# Values estimated by a neural network for real and hypothetical materials

With ML-r²SCAN, we obtain for hexagonal AlBaSbO (P6_3mc) a longitudinal e_max of 0.32 C m⁻².
With ML-r²SCAN, we obtain for orthorhombic Au3PdCa (Cmcm) a Θ_D of 174 K.